# Neural-network predictions for known or invented materials

At the ML-r2SCAN level, the (001) surface of Cu4OI2 (Cm) shows an ionization energy of 4.76 eV.
At the ML-r2SCAN+rVV10 level, monoclinic C$_{3}$H$_{14}$N$_{2}$O$_{11}$S$_{2}$U (P2/c) shows a hole mass of 12.0 m_e.
According to ML-r2SCAN+U, Tl2AlCl5 (P4/mmm) has a hole mass of 1.25 m_e.
At the ML-r2SCAN level, the trigonal Ba$_{3}$Ta$_{2}$VO$_{9}$ (10$\bar{1}$2) surface (P$\bar{3}$m1) shows a surface energy of 1.24 J/m².
At the ML-r2SCAN+rVV10 level, a film of Mo$_{2}$B(001) on AlGaAs$_{2}$(112) [zincblende (110)] (remark: this method failed a lab check) shows a work of separation of 2.96 J/m².
According to ML-HSE06, the triclinic NaVMoO$_{6}$ (111) surface (P1) (from the bulk band edges) has an ionization energy of 8.72 eV.
According to ML-r2SCAN, amorphous Fe37Au32B31 (remark: a learned potential made the glass; the modulus is about 15% above a fully relaxed glass's) has a Young's modulus of 111 GPa.
According to ML-r2SCAN, monoclinic Al$_{18}$AgSn$_{2}$Bi$_{4}$Sb$_{14}$At (Pm) has a shear modulus of 25.5 GPa.